Predictions of a model fitted to DFT for real and hypothetical materials (not first-principles results):

Compound	Functional	Unrelaxed work of separation [J/m²]
ML GaSe in contact with Zr(0001)	ML-r2SCAN+rVV10	4.58